Calculated results with some random noise added

rutile TiO2 [P42/mnm], Ga on Ti's site next to a vacancy of O | approximate HSE06 hybrid DFT (remark: sensitive to the host's soft mode) | binding energy (positive if they attract) (between neutral defects) 3.13 eV
diamond (C), germanium on a lattice site next to nitrogen on a lattice site | approximate HSE06 hybrid DFT | binding energy (positive if they attract) (Fermi level at mid-gap) 1.26 eV
ZrHfO4 [Pc, monoclinic], yttrium atom occupying a hafnium lattice site next to an oxygen vacancy, long-range-ordered alloy | approximate HSE06 hybrid DFT | transition level above valence band (-1/-3) 5.41 eV
β-Ga2O3, aluminum atom occupying a gallium lattice site next to a magnesium atom occupying a gallium lattice site | approximate HSE06 hybrid DFT | binding energy (positive if they attract) (Al_Ga(0) + Mg_Ga(-1) → Al_Ga–Mg_Ga(-1)) -0.08 eV
ZnGaInO4 [P2/m, monoclinic], tungsten atom occupying an indium lattice site next to an indium vacancy, long-range-ordered alloy | approximate HSE06 hybrid DFT (remark: W_In(+3) may not be converged) | binding energy (positive if they attract) (W_In(+3) + v_In(-2) → W_In–v_In(+1)) 3.48 eV
polar orthorhombic HfO2 [Pca21, orthorhombic], lanthanum atom occupying a hafnium lattice site next to a nitrogen atom occupying an oxygen lattice site | approximate HSE06 hybrid DFT | binding energy (positive if they attract) (between neutral defects) 1.82 eV
corundum (Al2O3), gallium atom occupying an aluminum lattice site next to a native oxygen interstitial | approximate HSE06 hybrid DFT (remark: some electrons of Ga_Al–O_i(-4) may be the host's own; Ga_Al–O_i(-4) may not be converged; some electrons of Ga_Al(-2) may be the host's own) | binding energy (positive if they attract) (Fermi level at the conduction band's bottom) -0.23 eV
Si-I, tin on a lattice site next to sodium at an interstitial site | approximate HSE06 hybrid DFT | binding energy (positive if they attract) (Sn_Si(0) + Na_i(+1) → Sn_Si–Na_i(+1)) -0.24 eV
4H-SiC [P63mc], C on Si's site next to S on C's site | approximate HSE06 hybrid DFT (remark: C_Si–S_C(+2) can rearrange into a lower defect; C_Si–S_C can rearrange into a lower defect) | transition level above valence band (+2/+1) 1.85 eV
ZrO2 [P21/c, monoclinic], hafnium interstitial migration, monoclinic, +2 charge state | approximate r2SCAN meta-GGA | migration barrier (along [1 0 0]) 2.51 eV
TiN [Fm-3m], Re migration by the vacancy mechanism, rock-salt, on Ti's site, paired with a vacancy of Ti | approximate r2SCAN meta-GGA | migration barrier (in all three dimensions) 4.18 eV
2H-AlN, yttrium atom occupying an aluminum lattice site next to an yttrium atom occupying an aluminum lattice site | approximate HSE06 hybrid DFT | binding energy (positive if they attract) (Y_Al(0) + Y_Al(+1) → Y_Al–Y_Al(+1)) 0.17 eV